Estimates, from a fitted model

Columns: ML-estimated coefficient of linear thermal expansion [10⁻⁶/K]; ML-estimated formation enthalpy [eV/atom]
ordered Sb0.5As0.5Fe (P63/mmc, No. 194) is 15.1, -0.15
Ce7Ge2Cu4 is 14.4, -0.44
Ca-Zr compound Ca0.1Zr0.9 is 8.4, -0.05
Ca0.95Sr0.05PdO3 (calcium strontium palladium oxide) is 11.0, -1.71
BaCaAgN is 18.5, -0.52
Zn0.16Mg1.84Si is 13.4, -0.22
Dy2Ti3Ge4 is 10.9, -0.81
PtTa2O6 (platinum tantalum oxide) is 3.8, -2.45
Im-3m B0.35V0.65 is 7.2, -0.62
Sr2LaNbO6 (strontium lanthanum niobium oxide) (C2/m, No. 12) is 8.9, -3.34
Ga1.927Ni0.05Fe0.028Si0.995O5 is 6.4, -2.58
NaEu6FeW2O17 is 8.8, -2.95
SnTe0.08S1.92 (P-3m1, No. 164) is 11.3, -0.51
K4YF7 (potassium yttrium fluoride) is 27.5, -3.51
Nd2Cr3O12 (neodymium chromium oxide) is 10.2, -2.43
Ti3In4O12 (titanium indium oxide) is 10.0, -2.56
Zr6AlSiC4 is 8.2, -0.96
Bi-Al-Pd compound BiAlPd2 is 15.7, -0.53
SrIn3CN5 is 9.9, -0.31
IrPbSe2O8 is 14.3, -0.95
NaGe2Se3 is 21.1, -0.56
CsTl4Ag9Te5Se2 is 26.5, -0.29
Sc2Ti4O11 (scandium titanium oxide) is 8.2, -3.47
Zr3SnO8 (zirconium tin oxide) is 6.2, -3.34
SrGe0.51Zr0.49O3 (P-1, No. 2) is 7.7, -3.17
Ca5N5Ta is 11.2, -1.24
Sr3Cr0.1Mo0.9NbO8.5 (R-3m, No. 166) is 11.8, -2.94
Zn13P10 is 12.0, -0.34
Ni3Ge2 (nickel germanide) is 13.6, -0.32
AgHg2N0.25Br0.75O5 is 23.4, -0.31
Mn2.9Cr0.1O4 (manganese chromium oxide) is 9.3, -2.05
Cs-K compound Cs0.3K0.7 is 62.5, -0.01